At the ML-PBEsol + SOC level, cubic LaIn3 (Pm-3m) shows an intrinsic resistivity at 300 K of 18.2 μΩ cm. According to ML-r²SCAN, hexagonal LaMn2 (P6/mmm) has an intrinsic resistivity at 300 K of 95 μΩ cm. At the ML-r²SCAN level, Zr2Be2C3 (R-3m) shows an intrinsic resistivity at 300 K of 17.1 μΩ cm. At the ML-PBEsol + SOC level, tetragonal Al2AgSn2 (I4_1/amd) shows an intrinsic resistivity at 300 K of 21.3 μΩ cm.